Estimates, from a fitted model

# ML-estimated Debye characteristic temperature [K]; ML-estimated polycrystalline bulk modulus [GPa]; ML-estimated highest phonon frequency [wavenumbers]
BiBSSeO = 178 29.7 1326
hexagonal Bi$_5$Ge$_{16}$Au$_{10}$ (P6$_3$/m) = 180 81 199
tetragonal ReB$_3$W$_4$ (I4/mcm) = 462 376 602
tetragonal LuAl$_2$Pt$_{0.75}$Pd$_{4.25}$ (I4/mmm) = 293 158 310
Ba0.92Ni4Sb6.9Sn5.1 = 269 85 211
Cu$_2$MnScO$_4$ = 412 133 686
YIr2B2C = 342 240 1246
YTiGa$_3$Rh$_5$ = 356 180 290
HfPt$_2$ = 243 209 160
MoCr6Ge6 = 479 132 323
CaNiBi2 = 186 59 195
Al$_2$Cr$_3$C = 456 163 626
Fe$_{0.5}$Mg$_{0.5}$ = 399 72 315
NiGeRh$_2$ = 313 216 242
BaAs2N2 = 278 53 734
Zr$_{0.85}$V$_{0.15}$C$_{0.82}$ = 620 205 632